Approximate values from a learned model:

ML-PBE0 run on monoclinic W4Nb2Er4TlRbO24 (P2) finished: static dielectric constant = 17
ML-r2SCAN meta-GGA run on monoclinic W2Pb2FeNbO12 (Cm) finished: predicted Eg = 1.6 eV
ML-r²SCAN, from the Fermi surface run on tetragonal LaLi2Po2O7 (I4/mmm) finished: directionally averaged Drude plasma energy = 2.9 eV
ML-r²SCAN+U run on tetragonal Mo4AcCu2Ag3O16 (I-42d) finished: predicted Eg = 1.5 eV
ML-r2SCAN meta-GGA run on monoclinic Ag10Si3Se11 (P2) finished: predicted Eg = 0.8 eV
ML-r²SCAN+U run on triclinic Co2Fe6Te9O30 (P1) finished: shear modulus = 36 GPa
ML-r²SCAN+rVV10 run on cubic LiF (100) on orthorhombic MgSiN2 (100) (remark: this method failed a lab check) finished: separation work = 1.0 J/m2
ML-r2SCAN meta-GGA run on monoclinic HfGeO4 (P2/c), (11-1) facet finished: surface energy σ = 1.3 J/m2
ML-r2SCAN meta-GGA run on orthorhombic SnZnO3 (Pnma) finished: CBM effective mass = 0.23 m_0
ML-r2SCAN meta-GGA run on crystalline Ru3Hf/a-SiO2 interface (remark: a learned potential made the glass; this method failed a lab check) finished: effective work function of the metal on the dielectric = 4.2 eV
ML-r2SCAN meta-GGA run on triclinic FeBe3Mn2Mg6Se12 (P-1) (remark: without LO-TO splitting) finished: maximum zone-center phonon frequency (no LO-TO splitting) = 455 cm^-1
ML-r2SCAN meta-GGA run on largely disordered Sc/a-ZrO2 interface, with 7 O/nm² at the interface (remark: a learned potential made the glass) finished: unrelaxed work of separation = 4.4 J/m2
ML-r2SCAN meta-GGA run on Ga2Sn2O5 (P21/c), (010) surface, from the bulk band edges finished: ionization energy = 5.4 eV
ML-r2SCAN meta-GGA run on cubic Sn2Ga2ZnNb (Fm-3m) finished: ΔHf = 0.0 eV/atom
ML-r2SCAN meta-GGA run on SnCo on amorphous ZrO2 (remark: a learned potential made the glass; this method failed a lab check) finished: effective work function of the metal on the dielectric = 4.3 eV
ML-r²SCAN+rVV10 run on cubic LiF (100) on cubic ZnS (111)A, lattice match 2 (remark: this method failed a lab check) finished: separation work = 0.4 J/m2
an ML model of the study of a defect (r²SCAN, against HSE06's band edges, with one trapped carrier's self-interaction removed) run on orthorhombic Sn3Cu6Te8S4 (Pbcn), point defect Li(Cu) (remark: further charges may be stable) finished: formation energy of the defect with the Fermi level at mid-gap, under growth conditions that favour it = 0.2 eV
ML-DFT (PBEsol) run on tetragonal MoTi2Si (P42/n), (310) facet finished: WF = 4.0 eV
ML-r²SCAN with HSE06 band edges run on bixbyite Lu2O3, point defect Na(Lu), at the allowed chemical potentials that minimize its formation energy (remark: further charges may be stable) finished: formation energy (EF = Eg/2) = 0.2 eV
ML-r²SCAN+rVV10 with HSE06 band edges run on hexagonal TaSi2 (0001)/cubic RuGe (110) Schottky contact (remark: this method failed a lab check) finished: φBn = 0.4 eV
ML-r2SCAN meta-GGA run on FeSi/a-ZrO2 interface (remark: a learned potential made the glass) finished: unrelaxed work of separation = 1.6 J/m2
ML-r²SCAN+rVV10 run on P4/mmm TiAlN2(001) [rock salt (100)] on I-42d SiO2(110) (remark: this method failed a lab check) finished: separation work = 2.3 J/m2
ML-r2SCAN meta-GGA run on Mn2Ni (Pnma), (001) surface finished: WF = 4.1 eV
ML-r2SCAN meta-GGA run on Ga5Y3O12 garnet finished: hole mass = 6 m_0
ML-HSE06 hybrid DFT run on Zr3N4 (Fd-3m), Zr vacancy (remark: further charges may be stable) finished: E(0/+1) - E_VBM = 1.0 eV
ML-r2SCAN meta-GGA run on rhombohedral Co3Ni3S8 (R-3m), (0001) facet finished: surface energy σ = 0.8 J/m2
ML-r2SCAN meta-GGA run on tetragonal Zn4YAs2 (P42/mnm) finished: room-temperature resistivity = 42 μΩ-cm
ML-r²SCAN+rVV10 run on tetragonal Y15Sb3Rh2Se19 (P4/n), (100) facet finished: WF = 3.8 eV
ML-r²SCAN+rVV10 run on amorphous Si0.83La0.17O0.539N0.917 (remark: a learned potential made the glass) finished: Young's modulus E = 149 GPa
ML-HSE06 with spin-orbit coupling where it matters, over all directions run on Ca3Al4Zn3O12 (R-3) finished: CBM effective mass = 0.4 m_0
ML-DFT-LDA run on α-Co2Si finished: predicted Eg = 0.0 eV
ML-r²SCAN+rVV10 run on Os (0001) on Ti-terminated CaTiO3 (010) (orthorhombic perovskite structure) (remark: this method failed a lab check) finished: ideal work of separation (W_sep) = 1.8 J/m2